Estimates, from a fitted model

Columns: ML-estimated energy gap [electronvolts]; ML-estimated total thermal conductivity [W/(cm K)]
CdOsSe 0.53 0.0370
I-4m2 TiCeGe2O8 2.96 0.0376
Fe0.05Al1.95O3 5.05 0.173
P4_2/mnm FeGa2.74Al0.26 0.41 0.0396
EuBr2 3.53 0.0102
Sn3Na2Si2Se8 1.89 0.0064
Sr3N0.92O0.06Sb0.94V0.06 1.06 0.0155
K3AgSn2.3Si0.7Se8 1.85 0.00461
K5Ti3TeAs3Se15 1.21 0.0060
GdMgO2 1.65 0.131
Pnma AsSr2 0.46 0.0137
CuIn0.44Al0.56S2 2.35 0.0264
Ba5CaO6 4.17 0.0136
K2Sr0.5Ba0.5Ta2O7 3.78 0.0177
Cc Cd4GeS6Mn0.0008Co0.0043 2.49 0.0162
Rb2H2PtC4SN4 3.37 0.0117